Predictions of a model fitted to DFT for possibly hypothetical materials (not simulated directly).

| Formula | Space group | Method | Result |
|---|---|---|---|
| tetragonal ordered Hg$_{0.5}$Mg$_{0.5}$S | I$\bar{4}$2d | ML-DFT-r2SCAN | electronic permittivity by r2SCAN 5.53 |
| triclinic GeIn$_{2}$K$_{5}$Te$_{9}$ | P1 | ML-DFT-r2SCAN | electronic permittivity by r2SCAN 6.33 |
| rhombohedral Fe$_{2}$O$_{12}$Pt$_{3}$Sn$_{4}$ | R$\bar{3}$ | ML-DFT-r2SCAN | electronic permittivity 8.2 |
| rhombohedral Gd$_{3}$In$_{5}$O$_{12}$ | R$\bar{3}$ | ML-PBEsol+U | electronic permittivity 4.63 |
| tetragonal HgBeTe2 | I-42d | ML-DFT-HSE06 | electronic permittivity 8.8 |
| monoclinic ordered Ba$_{0.5}$Sr$_{0.5}$CaGeO$_{4}$ | P2$_{1}$/m | ML-DFT-r2SCAN | electronic permittivity 3.24 |
| tetragonal RbScTe$_{4}$ | P4/nbm | ML-r²SCANh | electronic permittivity 8.6 |
| orthorhombic Cd$_{4}$OS$_{3}$ | Pmn2$_{1}$ | ML-DFT-r2SCAN | electronic permittivity 5.60 |